Task: estimate the ML-r2SCAN+rVV10 result for bilayer TaI2 (remark: this method failed a lab check).
Answer: ideal work of separation 0.255 J/m2

Task: estimate the ML-r2SCAN+rVV10 result for LuI2 (2L) (remark: this method failed a lab check).
Answer: ideal work of separation 0.217 J/m2

Task: estimate the ML-r2SCAN+rVV10 result for WSe2 (2L) (remark: this method failed a lab check).
Answer: ideal work of separation 0.350 J/m2

Task: estimate the ML-r2SCAN+rVV10 result for bilayer Sb2PO5(OF) (remark: this method failed a lab check).
Answer: ideal work of separation 0.360 J/m2

Task: estimate the ML-r2SCAN+rVV10 result for ZrCl2 (2L) (remark: this method failed a lab check).
Answer: ideal work of separation 0.251 J/m2

Task: estimate the ML-r2SCAN+rVV10 result for PdAsS (2L) (remark: this method failed a lab check).
Answer: ideal work of separation 0.458 J/m2

Q: What does ML-r2SCAN+rVV10 give for Mg2Al2Se5 (2L) (remark: this method failed a lab check)?
A: The ideal work of separation is 0.239 J/m2.

Q: What does ML-r2SCAN+rVV10 give for TiVS4 (2L) (remark: this method failed a lab check)?
A: The ideal work of separation is 0.345 J/m2.